a-In–Ge–Se (18 at.% In, 31 at.% Ge and 51 at.% Se) / ML-r²SCAN+rVV10 (remark: a learned potential made the glass) / density ρ 5.19 g/cm^3
a-Si0.72P0.2Ca0.08Ox / ML-r²SCAN+rVV10 (remark: a learned potential made the glass) / density ρ 2.35 g/cm^3